# A fitted model's guesses for real and hypothetical materials

cubic Ba-Tb-Ni compound BaTbNi<sub>4</sub> (F-43m) was studied in ML-DFT (r2SCAN), where its heat of formation equals -0.10 eV/atom.
monoclinic lutetium zinc chromium oxide Lu<sub>6</sub>Zn<sub>2</sub>Cr<sub>2</sub>O<sub>17</sub> (Pc) was studied in ML-DFT (r2SCAN), where its heat of formation equals -2.91 eV/atom.